Learned estimates of DFT results.

Task: estimate the ML-r2SCAN+rVV10 result for Si2TeSe6 [C2/m, no. 12].
Answer: gap slope with pressure -84 meV/GPa

Q: What does ML-r2SCAN+rVV10 shifted to the HSE06 gap give for Bi2Br2ICl3 [P3m1, no. 156]?
A: The birefringence at long wavelengths is 0.106.

Task: estimate the ML-r²SCAN result for Pd7Bi8 [P-3m1].
Answer: formation energy with spin-orbit coupling -0.20 eV/atom

Q: What does ML-r2SCAN+rVV10 give for C2/c MgGeO3(11-1) deposited on Fm-3m Cs2ZrCl6(111)?
A: The interface dipole is 0.77 eV.

Q: What does ML-r²SCAN give for a neutral Rh vacancy (V_Rh) in Ba7LaRh3 [Cm, no. 8]?
A: The change of the net moment by a vacancy is 0.011 μB.

Task: estimate the ML-r²SCAN result for Ti2Al3Co8B2Mo [Pmm2, no. 25].
Answer: lowest plasma frequency 1.10 eV

Task: estimate the ML-r²SCAN result for KSbO3 [Fd-3m, no. 227].
Answer: cohesive energy 4.11 eV/atom

Task: estimate the ML-DD-r2SCANH with spin-orbit coupling result for Sn3As4 [I-42m].
Answer: excess of the least direct gap over the band gap by DD-r2SCANH 0.053 eV